Output of a DFT surrogate for materials that may not exist (not simulated directly).

When BaMg₂PdGa in P4/mmm, tetragonal is calculated with ML-r²SCAN, the G is 26.0 GPa. When the junction between In₀.₅Ga₀.₅P and AlAs₀.₄₃₇₅P₀.₅₆₂₅ on InP(001) is calculated with ML-HSE06 + spin-orbit coupling (remark: this method failed a lab check), the hole barrier from the first layer into the second layer is 0.22 eV. We ran ML-r²SCAN on SiAg₂HgS₄ in P-3m1, trigonal and found that its total (electronic + ionic) dielectric constant is 13.6. When LiCrGeS4 in Imma (at 300 K) is calculated with ML-r²SCAN, the lattice thermal conductivity κ_l in the absence of isotopic disorder is 9.9 W/m·K. We ran an ML model of a dielectric-dependent hybrid + spin-orbit coupling on K0.5Ag0.5Ta0.75Nb0.25O3/BiAl0.5Y0.5O3 on Ba0.5Pb0.5HfO3(001) (remark: this method failed a lab check) and found that its hole barrier from the first layer into the second layer is -0.12 eV. We ran ML-r²SCAN on Y₁₄CuAg₇Pd₁₃Pt₅ in Fm-3m, cubic and found that its Drude plasma frequency is 3.04 eV. We ran ML-r2SCAN+rVV10 with HSE06 band edges on Fd-3m Ge(111) on I4/mcm SrS2(100) and found that its hole barrier from the film into the substrate is 0.87 eV. When Zr₄PtGa in P4/mcc, tetragonal is calculated with ML-r²SCAN, the predicted band gap is 0.00 eV. When La9Si20Ni3Ge4 in C2/m is calculated with ML-r²SCAN, the predicted band gap is 0.00 eV. When Ca₃PbSe₄ in Pmmm, orthorhombic is calculated with ML-r²SCAN, the average LTC at 300 K excluding isotope scattering, from r2SCAN Boltzmann transport calculations is 4.4 W/m·K. When Mg₈Ni₂Pt in C2/m, monoclinic is calculated with ML-r²SCAN, the predicted band gap is 0.00 eV. We ran ML-r2SCAN+rVV10 on Y₁₃Cd₂(011) surface in P-1, triclinic and found that its surface formation energy is 1.17 J m-2. When the a-SiO₂/a-HfO₂ interface with B–Mo oxide interlayer (cation ratio 50:50) is calculated with ML-r²SCAN (remark: a learned potential made the glass; this method failed a lab check; the HfO2 is largely crystalline), the threshold voltage shift is -0.224 V. We ran an ML model of a dielectric-dependent hybrid + spin-orbit coupling on the junction between LaAlO₃ and KTaO₃ on La₀.₅Bi₀.₅Al₀.₇₅Sc₀.₂₅O₃(001) (remark: this method failed a lab check) and found that its electron barrier from the first layer into the second layer is -1.92 eV. When YCoAgN in P4/nmm, tetragonal is calculated with ML-r²SCAN, the Drude plasma frequency is 3.41 eV. We ran ML-r²SCAN on Ca₂AuH₄ in Pnma, orthorhombic (remark: without LO-TO splitting) and found that its highest phonon wavenumber at q = 0 (without LO–TO splitting) is 1534 cm-1.